{"formula": "ZrTiCo2", "sg": "Amm2", "xc": "ML-r2SCAN meta-GGA", "ε″ (interband, 1.25 eV)": 33.8}
{"formula": "strontium nickel germanide (Sr3Ni2Ge7)", "sg": "R-3m", "xc": "ML-r2SCAN meta-GGA", "ε″ (interband, 1.25 eV)": 30.0}
{"formula": "NbSi", "sg": "Cmcm", "xc": "ML-r2SCAN meta-GGA", "ε″ (interband, 1.25 eV)": 26.0}
{"formula": "intermetallic Ga8FeCo6Pd5", "sg": "C2/m", "xc": "ML-r2SCAN meta-GGA", "ε″ (interband, 1.25 eV)": 25.8}
{"formula": "La9Zn2Ge6Ir3Pd19", "sg": "I-4m2", "xc": "ML-r2SCAN meta-GGA", "ε″ (interband, 1.25 eV)": 28.3}
{"formula": "intermetallic BaSc2Cu3", "sg": "P6/mmm", "xc": "ML-r2SCAN meta-GGA", "ε″ (interband, 1.25 eV)": 20.8}
{"formula": "intermetallic Sr3Zr2Cu3Ag9", "sg": "P2_1/c", "xc": "ML-r2SCAN meta-GGA", "ε″ (interband, 1.25 eV)": 26.6}
{"formula": "intermetallic AuGa2", "sg": "P4/mmm", "xc": "ML-r2SCAN meta-GGA", "ε″ (interband, 1.25 eV)": 21.1}
{"formula": "Ir6CoAl4Sc5Sr2", "sg": "P6_3/mmc", "xc": "ML-r2SCAN meta-GGA", "ε″ (interband, 1.25 eV)": 27.3}
{"formula": "Sc2Ti2SbAs", "sg": "I4mm", "xc": "ML-r2SCAN meta-GGA", "ε″ (interband, 1.25 eV)": 22.9}
{"formula": "intermetallic Ca4Mg8Sc4Cu", "sg": "I-43m", "xc": "ML-r2SCAN meta-GGA", "ε″ (interband, 1.25 eV)": 21.8}
{"formula": "La4Zn4P6Ru4Rh", "sg": "P4/n", "xc": "ML-r2SCAN meta-GGA", "ε″ (interband, 1.25 eV)": 20.1}